Output of a DFT surrogate for known or invented materials (not simulated directly)

crystal	space group	system	theory	remark	result
Y solute in Al at 450 K	-	-	ML-r2SCAN	-	free energy of segregation to grain boundaries -0.95 eV
(211) TbInSb2 surface	Pnma	-	ML-r2SCAN	-	surface energy 0.63 J/m²
Sr4SnTe5	I4	-	ML-r²SCAN+rVV10	without LO-TO splitting	highest zone-center phonon 135 cm⁻¹
hexagonal Ti (10-10)/trirutile Bi2MgO6 (100)	-	-	ML-r²SCAN+rVV10 with HSE06 band edges	this method failed a lab check	electron barrier -0.95 eV
Ti4In5Si3	P2	-	ML-r2SCAN	-	formation energy -0.36 eV per atom
Hf4AsN	P-3m1	(01-13) surface	ML-r2SCAN	-	work function 3.76 eV
hexagonal Zr5Si3 (10-10)/tetragonal Sr2TiO4 (001)	-	-	ML-r²SCAN+rVV10 with HSE06 band edges	this method failed a lab check	electron barrier -0.11 eV
cubic NaCl (110)/perovskite GdGaO3 (100) stack	-	-	ML-r²SCAN+rVV10	this method failed a lab check	work of separation 0.90 J/m²
Al2SbAsO8	C2/m	-	ML-HSE06, on the structure from r²SCAN	-	electronic permittivity in HSE06 3.54
BaCr2O3(PO4)(P2O7)	Cc	-	ML-HSE06	-	electronic permittivity 3.51
Re(0001) on BaWO4(101) (scheelite structure)	-	-	ML-r²SCAN+rVV10	this method failed a lab check	work of separation 0.61 J/m²
Mg2Sc3Al	P6_3/mmc	-	ML-r²SCAN, quasi-harmonic to first order	-	mean linear thermal expansion at 300 K by r2SCAN 12.7 10⁻⁶/K
Ra3Cr2Se6	R-3c	-	ML-r2SCAN	-	predicted band gap 0.90 eV
(11-20) Zr3SbS3 surface	P6_3/m	-	ML-r2SCAN	-	work function 4.12 eV
SrTe10Os3Pt	P-3m1	-	ML-r2SCAN	-	bulk modulus 63 GPa
rhombohedral B (01-12) on a β-Ba2TiO4 (10-1) substrate	-	-	ML-r²SCAN+rVV10 with HSE06 band edges	-	valence offset (film less substrate) 3.58 eV
Hf4PtPd	Cmmm	-	ML-r2SCAN	-	shear modulus 64 GPa
Ni (111)/NaTaO3 (001) interface	-	-	ML-r²SCAN+rVV10 with HSE06 band edges	-	electron barrier 0.38 eV
(111) Pt5CuGe surface	P4/mmm	-	ML-PBEsol	-	work function 5.31 eV
Ti2Nb6Cr2Si3B9	P4mm	-	ML-r2SCAN	-	plasma frequency 2.84 eV
FeAlSb2	P-4m2	migration of the aluminum interstitial, ion charge: 3, path: the easiest	ML-HSE06 on a learned potential's paths	-	migration barrier 0.60 eV
Sr2AlGeP	P2_1/m	vacant phosphorus site	ML-r²SCAN+rVV10 with HSE06 band edges	further charges may be stable	transition level above valence band (+1/0) 0.65 eV
Cs6Al2Ag9Bi3F30	Amm2	-	ML-r2SCAN	-	electronic permittivity by r2SCAN 2.74
ordered NaCaAl0.5Ga0.5F6	Pm	-	ML-r2SCAN	-	bulk modulus 66 GPa